| Formula | Functional | Remark | Work of separation per unit area [J m⁻²] |
|---|---|---|---|
| Cmcm Gd3NbO7 (100)/R-3m Sb2Te3 (0001) | ML-r2SCAN+rVV10 | this method failed a lab check | 0.5 |
| Pm-3m Fe4N(100) on Ibam Na3AgO2(001) | ML-r2SCAN+rVV10 | this method failed a lab check | 1.6 |
| Fdd2 TiP2S6 (100)/Cmcm HfGe2 (010) | ML-r2SCAN+rVV10 | this method failed a lab check | 1.5 |
| Pm-3m LuMg (110)/P4/nmm SrHBr (001) | ML-r2SCAN+rVV10 | this method failed a lab check | 0.3 |
| I4mm BaSrTi2O6 (100) [perovskite (110)]/Pnnm CaBr2 (110) | ML-r2SCAN+rVV10 | this method failed a lab check | 0.8 |
| P63/mcm Ti5Si3 (0001)/Fm-3m Fe3Al (110) | ML-r2SCAN+rVV10 | this method failed a lab check | 3.9 |
| P63/mmc Zr2InN (0001)/P42/mnm SnO2 (101) | ML-r2SCAN+rVV10 | this method failed a lab check | 5.5 |
| P42/mnm RuO2(100) on Fm-3m SrSe(100) | ML-r2SCAN+rVV10 | this method failed a lab check | 0.8 |
| P-43n Ag3PO4 (110)/P4/nmm LaOF (100) | ML-r2SCAN+rVV10 | this method failed a lab check | 1.3 |
| Pm-3n V3Sn (110)/Pnma Cr3C2 (001) | ML-r2SCAN+rVV10 | this method failed a lab check | 5.7 |
| R-3m PtCoO2(01-12) on P63/mmc Er(0001) | ML-r2SCAN+rVV10 | this method failed a lab check | 4.5 |
| P63/mmc WSe2(0001) on P-3m1 Sc2C(0001) | ML-r2SCAN+rVV10 | this method failed a lab check | 1.5 |